At the ML-r²SCAN level, Ag₂GeSc₄Zn [R3̄m, rhombohedral] shows a plasma frequency of 3.34 eV. At the ML-r²SCAN with HSE06 band edges level, a TiNi/Si(001) stack, with interfacial Mo (remark: this method failed a lab check) shows an electron barrier of 0.37 eV. According to ML-r²SCAN, a (001)-oriented AuNb₂Ru surface [I4/mmm, tetragonal] has a work function of 4.56 eV. According to ML-r²SCAN+rVV10, CoAl(110) in contact with W₂C(101) (remark: this method failed a lab check) has a work of separation of 3.79 J/m². According to ML-r²SCAN+rVV10, a (101̄7)-oriented F₆GeHg₂ surface [R3m, rhombohedral] (from the bulk band edges) has an ionization potential of 8.11 eV. At the ML-r²SCAN+rVV10 level, BiIn₂SbTe₄ [P2/m, monoclinic] shows a formation energy of -0.24 eV per atom. At the ML-r²SCAN+rVV10 level, a neutral S monovacancy (V_S) in CuOPtS [P3m1, trigonal] (S-rich growth conditions) shows a formation energy of 1.77 eV. At the ML-r²SCAN+rVV10 level, bilayer VMnTe2 (remark: this method failed a lab check) shows a work of separation of 0.356 J/m².